Machine-learning estimates, not calculations

BN [F-43m], C on B's site next to Nb on B's site by ML-estimated HSE06 → binding energy (E$_F$ = E$_v$ + E$_g$/2, isolated defects minus complex) -0.28 eV
4H-SiC [P63mc], O on C's site next to interstitial K by ML-HSE06 → binding energy (neutral defects, isolated defects minus complex) 1.03 eV
diamond (carbon), C–Cl defect pair (C$_{\mathrm{i}}$–Cl$_{\mathrm{i}}$) by ML-predicted HSE06 → binding energy (neutral defects, isolated defects minus complex) 4.43 eV
alpha-aluminum(III) oxide [R$\bar{3}$c, #167], Se–H defect pair (Se$_{\mathrm{O}}$–H$_{\mathrm{i}}$) by surrogate HSE06 → binding energy ((Se$_{\mathrm{O}}$–H$_{\mathrm{i}}$)$^{+}$ formed from Se$_{\mathrm{O}}^{0}$ + H$_{\mathrm{i}}^{+}$, isolated defects minus complex) 0.54 eV
hafnon (hafnium(IV) silicate), Mn–P defect pair (Mn$_{\mathrm{Hf}}$–P$_{\mathrm{O}}$) by surrogate HSE06 → binding energy ((Mn$_{\mathrm{Hf}}$–P$_{\mathrm{O}}$)$^{6+}$ formed from Mn$_{\mathrm{Hf}}^{+}$ + P$_{\mathrm{O}}^{5+}$, isolated defects minus complex) 1.49 eV
MgO [Fm-3m], Hf on Mg's site next to O on Mg's site by ML-predicted HSE06 → binding energy ((Hf$_{\mathrm{Mg}}$–O$_{\mathrm{Mg}}$)$^{4+}$ formed from Hf$_{\mathrm{Mg}}^{2+}$ + O$_{\mathrm{Mg}}^{2+}$, isolated defects minus complex) -1.01 eV
monoclinic zirconium(IV) oxide [P2$_1$/c, #14], Be–Mn defect pair (Be$_{\mathrm{Zr}}$–Mn$_{\mathrm{i}}$) by ML-HSE06 → binding energy ((Be$_{\mathrm{Zr}}$–Mn$_{\mathrm{i}}$)$^{2-}$ formed from Be$_{\mathrm{Zr}}^{2-}$ + Mn$_{\mathrm{i}}^{0}$, isolated defects minus complex) 1.04 eV
anatase titanium(IV) oxide, Sr–Y defect pair (Sr$_{\mathrm{Ti}}$–Y$_{\mathrm{Ti}}$) by surrogate HSE06 → binding energy ((Sr$_{\mathrm{Ti}}$–Y$_{\mathrm{Ti}}$)$^{3-}$ formed from Sr$_{\mathrm{Ti}}^{2-}$ + Y$_{\mathrm{Ti}}^{-}$, isolated defects minus complex) -0.2 eV
baddeleyite-type hafnium(IV) oxide, Ag–Si defect pair (Ag$_{\mathrm{Hf}}$–Si$_{\mathrm{O}}$) by surrogate HSE06 → binding energy ((Ag$_{\mathrm{Hf}}$–Si$_{\mathrm{O}}$)$^{3+}$ formed from Ag$_{\mathrm{Hf}}^{3-}$ + Si$_{\mathrm{O}}^{6+}$, isolated defects minus complex) 4.82 eV
β-gallium sesquioxide [C2/m, #12], In–Y defect pair (In$_{\mathrm{Ga}}$–Y$_{\mathrm{Ga}}$) by estimated HSE06 → binding energy (Fermi level at the host's own trapped hole's level, isolated defects minus complex) -0.02 eV
hafnium zirconate [Pc, #7], Mg–Si defect pair (Mg$_{\mathrm{Zr}}$–Si$_{\mathrm{Hf}}$), ordered alloy by surrogate HSE06 → binding energy ((Mg$_{\mathrm{Zr}}$–Si$_{\mathrm{Hf}}$)$^{2-}$ formed from Mg$_{\mathrm{Zr}}^{2-}$ + Si$_{\mathrm{Hf}}^{0}$, isolated defects minus complex) 0.47 eV
wurtzite AlN [P63mc], Li on Al's site next to interstitial Na by surrogate HSE06 → binding energy (neutral defects, isolated defects minus complex) 5.84 eV
wurtzite GaN [P63mc], Ni on Ga's site next to interstitial Ni by ML-predicted HSE06 → binding energy ((Ni$_{\mathrm{Ga}}$–Ni$_{\mathrm{i}}$)$^{+}$ formed from Ni$_{\mathrm{Ga}}^{0}$ + Ni$_{\mathrm{i}}^{+}$, isolated defects minus complex) 1.31 eV
Si2N2O [Cmc21], W on Si's site next to interstitial Si by ML-HSE06 → binding energy (p-type limit, E$_F$ = E$_v$, isolated defects minus complex) -2.34 eV
cubic yttrium sesquioxide [Ia$\bar{3}$, #206], Ta–Zr defect pair (Ta$_{\mathrm{Y}}$–Zr$_{\mathrm{Y}}$) by ML-estimated HSE06 → binding energy ((Ta$_{\mathrm{Y}}$–Zr$_{\mathrm{Y}}$)$^{2+}$ formed from Ta$_{\mathrm{Y}}^{+}$ + Zr$_{\mathrm{Y}}^{+}$, isolated defects minus complex) -0.07 eV
diamond cubic elemental silicon [Fd$\bar{3}$m, #227], pair made of the Ni interstitial and the vanadium interstitial by ML-HSE06 → binding energy (p-type limit, E$_F$ = E$_v$, isolated defects minus complex) 0.19 eV
indium gallium zinc oxide [P2/m, #10], Be–P defect pair (Be$_{\mathrm{Zn}}$–P$_{\mathrm{Ga}}$), ordered alloy by estimated HSE06 → binding energy ((Be$_{\mathrm{Zn}}$–P$_{\mathrm{Ga}}$)$^{2+}$ formed from Be$_{\mathrm{Zn}}^{0}$ + P$_{\mathrm{Ga}}^{2+}$, isolated defects minus complex) 0.17 eV
alpha-quartz silicon(IV) oxide, F–Na defect pair (F$_{\mathrm{O}}$–Na$_{\mathrm{i}}$) by ML-estimated HSE06 → binding energy ((F$_{\mathrm{O}}$–Na$_{\mathrm{i}}$)$^{2+}$ formed from F$_{\mathrm{O}}^{+}$ + Na$_{\mathrm{i}}^{+}$, isolated defects minus complex) -1.07 eV
β-trisilicon tetranitride [P6$_3$/m, #176], Ba–vacancy defect pair (Ba$_{\mathrm{Si}}$–V$_{\mathrm{N}}$) by estimated HSE06 → binding energy ((Ba$_{\mathrm{Si}}$–V$_{\mathrm{N}}$)$^{2+}$ formed from Ba$_{\mathrm{Si}}^{+}$ + V$_{\mathrm{N}}^{+}$, isolated defects minus complex) 4.19 eV
2H-tungsten(IV) sulfide, C–Zn defect pair (C$_{\mathrm{W}}$–Zn$_{\mathrm{W}}$) by surrogate HSE06 → binding energy (n-type limit, E$_F$ = E$_c$, isolated defects minus complex) -0.91 eV
Cu2O [Pn-3m], I on O's site next to a vacancy of Cu by ML-HSE06 → binding energy (neutral defects, isolated defects minus complex) 3.66 eV
hexagonal lanthanum sesquioxide [P$\bar{3}$m1, #164], Mo–vacancy defect pair (Mo$_{\mathrm{La}}$–V$_{\mathrm{La}}$) by ML-HSE06 → binding energy ((Mo$_{\mathrm{La}}$–V$_{\mathrm{La}}$)$^{-}$ formed from Mo$_{\mathrm{La}}^{2+}$ + V$_{\mathrm{La}}^{3-}$, isolated defects minus complex) 1.11 eV
cubic BAs [F-43m], In on B's site next to interstitial Ni by ML-predicted HSE06 → binding energy ((In$_{\mathrm{B}}$–Ni$_{\mathrm{i}}$)$^{0}$ formed from In$_{\mathrm{B}}^{0}$ + Ni$_{\mathrm{i}}^{0}$, isolated defects minus complex) 0.02 eV
wurtzite beryllium monoxide [P6$_3$mc, #186], B–Ga defect pair (B$_{\mathrm{Be}}$–Ga$_{\mathrm{Be}}$) by ML-predicted HSE06 → binding energy (E$_F$ = E$_v$ + E$_g$/2, isolated defects minus complex) -0.62 eV
2H-MoS2 [P63/mmc], Re on Mo's site next to Si on S's site by ML-HSE06 → binding energy (n-type limit, E$_F$ = E$_c$, isolated defects minus complex) 0.83 eV
zircon-type ZrSiO$_4$, Ca–Mn defect pair (Ca$_{\mathrm{Zr}}$–Mn$_{\mathrm{Zr}}$) by estimated HSE06 → binding energy ((Ca$_{\mathrm{Zr}}$–Mn$_{\mathrm{Zr}}$)$^{-}$ formed from Ca$_{\mathrm{Zr}}^{2-}$ + Mn$_{\mathrm{Zr}}^{+}$, isolated defects minus complex) 0.89 eV
zinc-blende GaP [F-43m], B on Ga's site next to Y on Ga's site by ML-predicted HSE06 → binding energy ((B$_{\mathrm{Ga}}$–Y$_{\mathrm{Ga}}$)$^{0}$ formed from B$_{\mathrm{Ga}}^{0}$ + Y$_{\mathrm{Ga}}^{0}$, isolated defects minus complex) 0.23 eV
2H-tungsten(IV) selenide, Ag–P defect pair (Ag$_{\mathrm{W}}$–P$_{\mathrm{Se}}$) by ML-HSE06 → binding energy ((Ag$_{\mathrm{W}}$–P$_{\mathrm{Se}}$)$^{2-}$ formed from Ag$_{\mathrm{W}}^{-}$ + P$_{\mathrm{Se}}^{-}$, isolated defects minus complex) -0.02 eV